Neural-network predictions for real and hypothetical materials (not first-principles results)

ML-r2SCAN meta-GGA predicts that Ca3W on amorphous Al2O3 with 2 O/nm² between them (remark: a learned potential made the glass; this method failed a lab check) has an effective work function of 3.23 eV.
ML-HSE06 + spin-orbit coupling predicts that a Ga₀.₃₁₂₅In₀.₆₈₇₅As/GaSb₀.₄₃₇₅As₀.₅₆₂₅ heterostructure, pseudomorphic on InP(001) (remark: this method failed a lab check) has a valence band offset ΔEv (positive if lower in GaAs₀.₅₆₂₅Sb₀.₄₃₇₅) of -0.30 eV.
ML-r2SCANh gives SnAs₂O₅ (C2/c, #15) a predicted Eg of 3.92 eV.
ML-HSE06 hybrid DFT gives TlCo6MnFeSi6O21 (R-3) a predicted Eg of 3.08 eV.
ML-r2SCAN+rVV10 predicts that cubic calcium sulfide (100) on a trigonal hafnium ditelluride (0001) substrate (remark: this method failed a lab check) has a work of separation W_sep of 0.32 J/m2.
ML-r2SCAN meta-GGA gives the intermetallic La₈Ru₉Au₃(010) surface (Pc, #7) a surface energy γ of 1.01 J/m2.
ML-HSE06 hybrid DFT gives N20H14CuO10 (P-1) a predicted Eg of 3.69 eV.
ML-r2SCAN+rVV10 gives the (10-1) facet of calcium lanthanum telluride (CaLa₅Te₆) (C2/m, #12) a work function of 2.82 eV.
ML-r2SCAN meta-GGA gives YReAsPtO₈ (P2/c, #13) an electronic contribution to the dielectric constant of 6.39.
ML-r2SCAN+rVV10 with HSE06 band edges gives a film of tetragonal tin dioxide (101) on trigonal calcium magnesium nitride (0001) a valence band offset ΔEv (positive if lower in CaMg₂N₂) of -2.21 eV.
ML-r2SCAN meta-GGA predicts that the Rb₂Li₆Te₃H₉N₉(001) surface (C2/c, #15) has a valence band maximum below the vacuum level of 3.39 eV.
ML-RPBE gives the (010) facet of terbium nickel germanide (Tb₃Ni₂Ge₃) (Cmcm, #63) a N adsorption energy (RPBE) of -0.32 eV.
ML-RPBE predicts that the (001) surface of ThZrScGa3Si (I-4m2) has a RPBE-calculated adsorption energy E_ads for CH₃ of 0.56 eV.
ML-r2SCAN, quasi-harmonic to first order predicts that CaB₃O₄(OH)₃ (P2₁/c, #14) has a direction-averaged linear expansion coefficient αL(300 K) computed with the r2SCAN functional of 10.6 10⁻⁶/K.
ML-r2SCAN meta-GGA gives thorium chromium carbide (ThCr₄C₄) (I4/m, #87) a shear modulus of elasticity of 109 GPa.
ML-r2SCAN+rVV10 with HSE06 band edges gives TiAl(101) on NaTaO3(010) (orthorhombic perovskite structure) an n-type barrier height of 0.02 eV.